# Machine-learning estimates (not calculations)

[ML-r2SCAN meta-GGA] a-HfSiO4–crystalline Zr3NbN4 interface (remark: a learned potential made the glass; this method failed a lab check): effective work function = 3.71 eV
[ML-r2SCAN meta-GGA] AlAu5Sc2 (P4/mmm, #123): bulk modulus = 129 GPa
[ML-HSE06 + spin-orbit coupling] In0.0625Ga0.9375As0.9375P0.0625/AlAs0.6875P0.1875N0.125 on GaAs(001) (remark: this method failed a lab check): electron barrier from the first layer into the second = 0.03 eV
[ML-r²SCAN with HSE06's shift] amorphous Sb49Si25Ti25Al1 oxide (remark: a learned potential made the glass; this method failed a lab check): estimated Tauc gap = 3.95 eV